{"formula": "Ti3Tl12HPbO13F", "sg": "P-1", "xc": "ML-DFT (r2SCAN)", "remark": "without LO-TO splitting", "highest phonon wavenumber at q = 0 (without LO–TO splitting) [cm-1]": 1574}